Surrogate-model predictions

{"formula": "monoclinic HfO2", "sg": "P21/c", "case": "interstitial Cu atom and one Ni atom in an interstitial position side by side", "xc": "estimated HSE06", "remark": "shallow levels aren't counted", "-2/-3 ionization level above the VBM [eV]": 5.63}
{"formula": "beta-Si3N4", "sg": "P63/m", "case": "Mg_Si-Fe_i pair", "xc": "estimated HSE06", "remark": "shallow levels aren't counted", "E(+1/0) − E_VBM [eV]": 0.88}